Calculated results with some random noise added

* Y2O3 in Ia-3, Ag migration by the interstitial mechanism, bixbyite, charge +1: approximate HSE06 migration barrier for 3D percolation 0.5 eV